Estimates, from a fitted model

Columns: ML-estimated band gap [electron-volts]; ML-estimated melting temperature [kelvin]; ML-estimated formation enthalpy [eV/atom]; ML-estimated rigidity modulus [GPa]; ML-estimated room-temperature thermal conductivity [W/(m K)]
Ba3AlSb3 = 0.82, 1413, -1.05, 17.8, 0.8
Na2In1.75Ga0.25GeSe6 = 2.47, 903, -0.79, 10.2, 0.9
InAs0.38P0.62 = 0.98, 1229, -0.34, 32.3, 18
P1.2Si0.8Rh = 0.83, 1602, -0.65, 90, 13
TlEr0.79Tm0.21S2 = 1.99, 1583, -1.63, 27.4, 1.0
KRbTeF6 = 5.40, 732, -2.58, 10.0, 0.76
R3c NaTmSn2O6 = 4.19, 2023, -2.49, 82, 4.0
Ca0.75Mn0.25O = 3.96, 2219, -2.99, 76, 6.4
Sn3SO6 = 3.07, 1343, -1.68, 34.1, 4.5
BaZn5S5.98Se0.02 = 3.23, 1585, -1.26, 29.7, 1.3
Pr4O3NCl3 = 4.02, 1656, -3.14, 35.3, 1.6
Si0.01Pb0.95Se0.99S0.05 = 0.27, 1264, -0.49, 25.5, 1.3
CsVN2 = 1.51, 1532, -0.84, 35.4, 5.9
Ga4Sn0.7Si0.3C4 = 1.68, 1232, 0.18, 76, 5.9
P312 LaGeNbO6 = 4.00, 1853, -2.90, 59, 2.9
Hg2SnTe1.8Se0.2S2 = 1.06, 874, -0.29, 13.8, 0.40